Surrogate-model predictions for real and hypothetical materials.

| Compound | Space group | Functional | Static dielectric constant |
|---|---|---|---|
| Ra2H2Te | Ibam | ML-HSEsol | 11.4 |
| Rb2CeAlH2S7 | P2_1/m | ML-r²SCAN and r²SCAN+rVV10 | 7.9 |
| Y(MnO3)F | P21/m | ML-r2SCAN | 15.2 |
| BaLa2Si3O10 | P2_1/m | ML-r2SCAN | 12.3 |